Within ML-r2SCAN, KGeH2 (P1) is found to have a shear modulus G of 7.5 GPa.

AuCInTa (Amm2, #38) was studied in ML-r2SCAN, where its shear modulus G equals 56 GPa.

Mn2Al4Zn5Ir3 (P4/mmm) was studied in ML-r2SCAN, where its shear modulus G equals 70 GPa.

AuCs3Cu2O12RbTe2 (C2/c, #15) was studied in ML-r2SCAN, where its shear modulus G equals 19.0 GPa.